Machine-learning estimates, not calculations

* diamond cubic Si, substitutional Ti neighboring an interstitial vanadium atom: ML-estimated HSE06 (remark: shallow levels aren't counted) donor ionization energy (+/0) 0.14 eV
* alpha-Ge, substitutional In neighboring substitutional K: ML-estimated HSE06 (remark: shallow levels aren't counted) (0/−) thermodynamic transition level below the conduction band edge 0.3 eV
* wurtzite AlN [P6$_{3}$mc], N-site As neighboring Al-site K: ML-HSE06 (remark: shallow levels aren't counted) (−/2−) thermodynamic transition level below the conduction band edge 2.54 eV
* monoclinic HfZrO$_{4}$ [Pc], Hf-site W neighboring Zr-site Zn, atomically ordered alloy: surrogate HSE06 (remark: shallow levels aren't counted) (3+/2+) thermodynamic transition level below the conduction band edge 5.31 eV